# Output of a DFT surrogate for real and hypothetical materials

formula	space group	case	method	remark	result
a-Ni₀.₂₆B₀.₂₇N₀.₄₇	-	-	ML-r²SCAN	a learned potential made the glass	energy of formation -0.4 eV atom⁻¹
Fm-3m YP(100) on P4/nmm Bi2OS2(001)	-	-	ML-r2SCAN+rVV10	this method failed a lab check	work of separation W_sep 0.8 J/m^2
a-Ge₀.₅₅Te₀.₁₄Se₀.₃₁	-	-	ML-r2SCAN+D3	a learned potential made the glass	ΔE_f 0.0 eV atom⁻¹
β-In0.5Ga1.5O3/β-Al1.5Ga0.5O3 on β-Al0.5Ga1.5O3(010)	-	-	an ML model of a dielectric-dependent hybrid+SOC	this method failed a lab check	conduction-band edge of β-Al₁.₅Ga₀.₅O₃ above that of β-In₀.₅Ga₁.₅O₃ 2.1 eV
CaAl₄SiN₆	P2₁, #4	V(N) center	ML-DD-RSH-CAM	further charges may be stable	(-1/0) CTL above the VBM 4.9 eV
a-Si₀.₇₉Ga₀.₂₁O₁.₈₉₅	-	-	ML-r2SCAN with HSE06's shift	a learned potential made the glass; this method failed a lab check	estimated Tauc gap energy E_T 5.5 eV
YUB8	Cmmm	-	ML-r²SCAN	-	estimated band gap 0.0 eV
α-BaCu₂S₂(001)/trirutile magnesium tantalate (101) heterojunction	-	-	ML-r2SCAN+rVV10 with HSE06 band edges	-	valence-band edge of BaCu₂S₂ above that of MgTa₂O₆ 3.1 eV
MAX-phase Zr₂InN(0001) on an orthorhombic silver thiophosphate (100) substrate	-	-	ML-r2SCAN+rVV10	this method failed a lab check	work of separation W_sep 3.4 J/m^2
BaMn₂SbP	P4̄m2, #115	-	ML-r²SCAN	-	electronic contribution to the dielectric constant 12
interface between lead(111) and yttrium disilicate (111) (thortveitite structure)	-	-	ML-r2SCAN+rVV10	this method failed a lab check	work of separation W_sep 0.4 J/m^2
InGa9Sb9P	P4/m	-	ML-r2SCAN+rVV10	-	formation enthalpy -0.2 eV atom⁻¹
tetragonal dihafnium silicide (001)/monoclinic SrBi₂O₄(100) contact	-	-	ML-r2SCAN+rVV10 with HSE06 band edges	this method failed a lab check	φ_Bn 0.2 eV
LiMo₁₀N₁₂	P3̄1m, #162	-	ML-GGA-PBEsol	-	modulus of rigidity 186 GPa
K₃NaAg₂As₂	Pm, #6	-	ML-r2SCAN+rVV10	-	average electron effective mass 0.3 mₑ
a-Ge₀.₁₆Sb₀.₂₈Te₀.₄₂Se₀.₁₄	-	-	ML-r2SCAN+rVV10	a learned potential made the glass	density ρ 5.6 g/cc